{"formula": "amorphous Se70Si30 oxynitride with 22% N", "xc": "ML-DFT-HSE06", "remark": "a learned potential made the glass", "estimated bandgap energy with band tails included [eV]": 3.41}
{"formula": "PO2H", "sg": "P2/c, No. 13", "xc": "ML-r2SCAN+rVV10", "bulk elastic modulus [GPa]": 15.1}